Estimates, from a fitted model

Columns: ML-estimated bandgap [eV]; ML-estimated bulk modulus K [GPa]; ML-estimated θ_D [K]; ML-estimated thermal conductivity [W m⁻¹ K⁻¹]
K1.6Cs0.4Zn3S4, 3.67 35 260 1.27
LiCdGaO3, 3.71 100 390 7.1
GdTaN2S, 1.59 160 370 3.57
Ga2Ag2GeS6, 2.73 45 250 0.70
Cs5Zn2H3O6, 4.23 26 180 0.93
Ge7Cl16, 4.35 14 170 1.14
ZnSe0.88Te0.12, 2.40 63 270 5.8
AlCa2VN4, 2.50 110 560 5.6
PbBr1.7Cl0.3, 3.73 25 120 0.402
RbMg4Ga5O12, 4.65 120 510 5.2
Pnma Sn0.9In0.1S, 1.10 34 220 0.77
Na0.15Cu2.85BiS3, 1.16 46 210 0.51
LiNi0.2Cu0.8O2, 1.00 90 500 4.17
Sr0.6Ca1.4FeClO3, 2.14 80 380 4.03
Li3As2O9, 4.92 42 420 4.29
RbSmSiS4, 3.49 27 230 1.02